Machine-learning estimates, not calculations

ML-estimated r²SCAN+rVV10 predicts that the cubic BaSnO₃(110)/orthorhombic BiInO₃(010) interface has a work of separation of 2.55 J/m². ML-estimated r²SCAN+rVV10 predicts that the tetragonal TiGa₃(112)/hexagonal Be(101̄0) interface has a work of separation of 2.56 J/m². ML-estimated r²SCAN+rVV10 predicts that Ag(111) on NbB(111) (CrB structure) (remark: this method has passed no lab check, and failed one on pairs that react) has a work of separation of 2.46 J/m². ML-estimated r²SCAN+rVV10 gives the C15 NdPt₂(100)/tetragonal BaTiO₃(100) interface (remark: this method failed a lab check: work of separation) a work of separation of 2.89 J/m².